Fr₂Ba₄V₂Ga₄O₃F₂₅ [P3, trigonal] was studied in ML-r2SCAN+U (remark: without LO-TO splitting), where its highest zone-center phonon equals 909 cm-1.

a crystalline WN gate electrode on a-HfSiO₄ was studied in ML-r2SCAN (remark: a learned potential made the glass), where its unrelaxed work of separation equals 1.4 J/m².

SiO₂/HfO₂ (amorphous, oxide dipole layer with Pr/Yb = 50/50) was studied in ML-r2SCAN (remark: a learned potential made the glass; this method failed a lab check; the HfO2 is largely crystalline), where its threshold shift equals -0.45 V.

Within ML-r2SCAN, Sc₄SnCu₄Zn₇Ge₂ [P4/mmm, tetragonal] is found to have a predicted band gap of 0.0 eV.

NaCrP₂O₇ [C2, monoclinic] was studied in ML-r2SCAN+U (remark: without LO-TO splitting), where its highest zone-center phonon equals 1192 cm-1.

CsCdVCl6 [C2] was studied in ML-r2SCAN+U+rVV10, where its electron effective mass equals 23 m_e.

Within ML-HSE06, YbCd(OH)2Cl2 [P3m1] is found to have a predicted band gap of 1.1 eV.

C₁₃H₉FO₅ [P1̄, triclinic] was studied in ML-HSE06, where its predicted band gap equals 3.6 eV.

SrIr₂GaV [P4/nmm, tetragonal] was studied in ML-r2SCAN, where its bulk modulus equals 129 GPa.

Within ML-r2SCAN, GdRuSb3 [Pbcm] is found to have a formation energy of -0.6 eV/atom.

Within ML-HSE06, ThRu₂Os₂As₁₀P₂(201̄) [C2/m, monoclinic] (from the bulk band edges) is found to have an ionization potential of 4.9 eV.

O vacancy (Vac_O) diffusion in Zr₅Si₉Ge₆O₄₀ [P1, triclinic] (ion charge: -2, path: the easiest) was studied in ML-HSE06 on a learned potential's paths, where its migration barrier equals 1.1 eV.

the 3C-SiC(001)/TaGe₂ interface was studied in ML-r2SCAN, where its interface energy equals 2.3 J/m².

Within ML-HSE06+D3, Ag₂InScSe₄ [I4̄, tetragonal] is found to have a predicted band gap of 2.1 eV.

Within ML-HSE06 + SOC, Hg0.4375Zn0.25Cd0.3125Se/Hg0.0625Zn0.9375Te on Zn0.125Cd0.875Se(001) (remark: this method failed a lab check) is found to have an electron barrier from the first layer into the second of 1.6 eV.

Within an ML model of a dielectric-dependent hybrid + SOC, Ba0.5Sr0.5TiO3/BiSc0.75In0.25O3 on LaAl0.75Ga0.25O3(001) (remark: this method failed a lab check) is found to have a hole barrier from the first layer into the second of -0.9 eV.

Within ML-r2SCAN, amorphous Al61Hf14Ti13Sr12 oxide (remark: a learned potential made the glass) is found to have a static dielectric constant of 12.

Within ML-DD-RSH-CAM, a Na_Zn center in Ho₂ZnPtO₆ [P2₁/c, monoclinic] (remark: further charges may be stable; 4f levels left out) is found to have a transition level above valence band (0/-1) of 0.8 eV.

Ni₂Zn₂OF₆ [Fd3̄m, cubic] (T = 300 K) was studied in ML-r2SCAN, where its isotopically pure lattice thermal conductivity equals 8 W/(m K).

melt-quenched amorphous B₅Co₁₁Fe₅₄P₃₀ was studied in ML-r2SCAN (remark: a learned potential made the glass), where its density equals 6.8 g/cm³.

ML antimonene contacted by TaN(100) was studied in ML-r2SCAN+rVV10 with HSE06 band edges (remark: this method failed a lab check), where its electron barrier equals 0.8 eV.

Within ML-r2SCAN, a largely disordered Ni₃Hf gate electrode on a-HfO₂, interfacial oxygen 2 nm⁻² (remark: a learned potential made the glass) is found to have a unrelaxed work of separation of 3.8 J/m².

the Ba₃TiS₅(001)/BaSnO₃(110) interface was studied in ML-r2SCAN+rVV10 with HSE06 band edges, where its valence offset (film less substrate) equals 2.7 eV.

Sr₃Sc₂TeO₉ [P3̄c1, trigonal] was studied in ML-r2SCAN, where its static dielectric constant equals 23.